# Values estimated by a neural network for possibly hypothetical materials

We ran ML-r²SCAN+rVV10 on rhombohedral NaY2InS4 (space group R-3m) (remark: without LO-TO splitting) and found that its highest zone-center phonon frequency is 295 cm-1. When monoclinic Y2Ti4Zn3N3 (space group C2/c) is calculated with ML-r2SCAN meta-GGA (remark: without LO-TO splitting), the highest zone-center phonon frequency is 602 cm-1. When tetragonal MgBS2 (space group I-42d) is calculated with ML-HSE06 hybrid DFT (remark: without LO-TO splitting), the highest zone-center phonon frequency is 704 cm-1. We ran ML-r2SCAN meta-GGA on Ra3Gd4FeIrO11 (space group P-1) (remark: without LO-TO splitting) and found that its highest zone-center phonon frequency is 665 cm-1.